ML-r²SCAN predicts that a neutral vacancy on the silver sublattice (VAg) in orthorhombic cesium silver selenide (CsAgSe₄) [P2₁2₁2₁, orthorhombic] (Ag-rich) has a defect formation enthalpy ΔH_f of 1.04 eV. ML-r²SCAN gives a neutral vacancy on the lanthanum sublattice (VLa) in tetragonal lanthanum palladium arsenide (LaPd₂As₂) [P4/mmm, tetragonal] (La-rich) a defect formation enthalpy ΔH_f of 4.40 eV. ML-r²SCAN predicts that a neutral vacancy on the silver sublattice (VAg) in cubic cobalt silver carbide (Co₃AgC) [Pm3̄m, cubic] (Ag-rich) has a defect formation enthalpy ΔH_f of 1.11 eV. ML-r2SCAN+rVV10 gives a neutral vacancy on the copper sublattice (VCu) in monoclinic yttrium copper magnesium selenide (YCuMgSe₃) [P2₁/m, monoclinic] (Cu-rich) a defect formation enthalpy ΔH_f of 0.18 eV. ML-r²SCAN predicts that a neutral vacancy on the barium sublattice (VBa) in tetragonal BaAlNb intermetallic [P4₂/mcm, tetragonal] (Ba-rich) has a defect formation enthalpy ΔH_f of 1.86 eV. ML-r²SCAN gives a neutral vacancy on the oxygen sublattice (VO) in tetragonal Lu₂O₂Te [I4/mmm, tetragonal] (O-rich) a defect formation enthalpy ΔH_f of 6.54 eV. ML-r2SCAN+U gives a neutral vacancy on the oxygen sublattice (VO) in monoclinic actinium chromium titanium oxide (Ac₃CrTi₃O₁₂) [Pm, monoclinic] (O-rich) a defect formation enthalpy ΔH_f of 5.42 eV. ML-r²SCAN gives a neutral vacancy on the oxygen sublattice (VO) in orthorhombic WGeO₅ [Pnma, orthorhombic] (O-rich) a defect formation enthalpy ΔH_f of 3.14 eV. ML-r2SCAN+rVV10 predicts that a neutral vacancy on the sulfur sublattice (VS) in monoclinic barium lead sulfide (BaPb₂S₃) [C2/m, monoclinic] (S-rich) has a defect formation enthalpy ΔH_f of 3.05 eV. ML-r²SCAN gives a neutral vacancy on the oxygen sublattice (VO) in monoclinic CdZn₃Al₂Ta₂O₁₂ [P2/m, monoclinic] (O-rich) a defect formation enthalpy ΔH_f of 4.99 eV. ML-r²SCAN gives a neutral vacancy on the nitrogen sublattice (VN) in hexagonal Sc₃PN₂ [P6₃/mmc, hexagonal] (N-rich) a defect formation enthalpy ΔH_f of 3.98 eV. ML-r²SCAN predicts that a neutral vacancy on the antimony sublattice (VSb) in triclinic Ge₃C₃Sb₂ [P1̄, triclinic] (Sb-rich) has a defect formation enthalpy ΔH_f of 1.83 eV. ML-HSE06 gives a neutral vacancy on the selenium sublattice (VSe) in cubic zinc cobalt selenide (Zn₇CoSe₈) [F4̄3m, cubic] (Se-rich) a defect formation enthalpy ΔH_f of 3.81 eV. ML-r²SCAN predicts that a neutral vacancy on the silicon sublattice (VSi) in monoclinic Be₂Y₂SiO₇ [P2₁, monoclinic] (Si-rich) has a defect formation enthalpy ΔH_f of 12.95 eV. ML-r²SCAN gives a neutral vacancy on the oxygen sublattice (VO) in triclinic ordered Si₀.₅Ge₀.₅O₂ [P1, triclinic] (O-rich) a defect formation enthalpy ΔH_f of 3.82 eV. ML-r2SCAN+rVV10 gives a neutral vacancy on the strontium sublattice (VSr) in monoclinic strontium tin arsenide (Sr₃Sn₂As₄) [C2/c, monoclinic] (Sr-rich) a defect formation enthalpy ΔH_f of 4.77 eV.